| compound | space group | case | theory | remark | result |
|---|---|---|---|---|---|
| a-Ta0.64Si0.21Ti0.15O2.32 | - | - | ML-r2SCAN with HSE06's shift | a learned potential made the glass; this method failed a lab check | predicted Tauc optical gap 4.56 eV |
| Ti2PtRh5 | Pbam, no. 55 | - | ML-DFT-r2SCAN | - | plasma frequency 5.07 eV |
| TiAl(101) on WSi-ended W5Si3(110) (W5Si3 structure) | - | - | ML-r2SCAN+rVV10 | this method failed a lab check | work of separation W_sep 4.18 J/m2 |
| CaBi2/aluminum antimonide (001) | - | - | ML-DFT-r2SCAN | - | interface energy per unit area -0.17 J/m2 |
| MgPt3Zn2 | Cmmm, no. 65 | - | ML-DFT-r2SCAN | - | modulus of rigidity (G) 75 GPa |
| La2Ga2Sb2O11 | P1, no. 1 | - | ML-DFT-HSE06 | - | predicted electronic band gap 4.38 eV |
| Tl3TaS4 | I-42m, no. 121 | - | ML-DFT-r2SCAN | - | r2SCAN high-frequency relative permittivity 6.31 |
| Lu3CuO5 | P2_1/m, no. 11 | - | ML-DFT-r2SCAN | - | m_e* 0.87 m_0 |
| ML molybdenum diselenide supported on cobalt disilicide (110) | - | - | ML-r2SCAN+rVV10 with HSE06 band edges | this method failed a lab check | n-type Schottky barrier height 0.68 eV |
| Bi2TeS2 | R3m | - | ML-DFT-r2SCAN | - | optical dielectric constant 15.1 |
| amorphous SiO2/HfO2 with a mixed-oxide dipole layer (75% Dy, 25% Ta) | - | - | ML-DFT-r2SCAN | a learned potential made the glass; this method failed a lab check; the HfO2 is largely crystalline | V_t shift -0.268 V |
| LaNiGeC | P4/nmm | Ge and Ni on each other's sites, charge: 0 | ML-DFT-r2SCAN | - | close anti-site pair energy 2.12 eV |
| Cs4NpUF12 | C2, no. 5 | T/K = 300 | ML-r2SCAN+U | - | lattice contribution to thermal conductivity in the isotopically pure limit 0.69 W/mK |
| Pd5In2Al | Pbam, no. 55 | - | ML-DFT-r2SCAN | - | modulus of rigidity (G) 41.9 GPa |
| amorphous Ga78Mg22 oxynitride with 9% N | - | - | ML-DFT-r2SCAN | a learned potential made the glass | formation energy per atom (ΔE_f) -2.20 eV atom⁻¹ |
| Ag2CuPO4 | R-3m, no. 166 | - | ML-r2SCAN+rVV10 | - | enthalpy of formation -1.25 eV atom⁻¹ |